# Properties predicted by machine learning for possibly hypothetical materials

We ran ML-r2SCAN on Cu2TcI2Br4 in R-3 and found that its effective mass of electrons is 3 m_e.

When Ba16CoSc7Mo8O48 in Fmmm is calculated with ML-r2SCAN+U, the K0 is 157 GPa.

When Ti2AlN (0001) (P6_3/mmc)/strontium metavanadate (001) (Pnma) is calculated with ML-r2SCAN+rVV10 with HSE06 band edges (remark: this method failed a lab check), the Schottky barrier to the conduction band is 0.6 eV.

When MoCrB2 in I41md is calculated with ML-HSE06, the estimated E_gap is 0.0 eV.

We ran ML-r2SCAN+rVV10 on palladium tetrafluoride (100) (Fdd2)/LaCuO2 (01-12) (R-3m) (remark: this method failed a lab check) and found that its interfacial work of separation is 2.0 J/m^2.

We ran ML-r2SCAN on a-LaHfKZrOx (La:Hf:K:Zr = 50:25:19:6) (remark: a learned potential made the glass) and found that its DC dielectric constant is 21.

We ran ML-r2SCAN+rVV10 on amorphous lanthanum aluminum yttrium oxide (La0.4Al0.34Y0.26O1.5) (remark: a learned potential made the glass) and found that its Young's modulus of elasticity is 96 GPa.

When C11H9NO2 in P-1 is calculated with ML-r2SCAN+rVV10, the G is 6 GPa.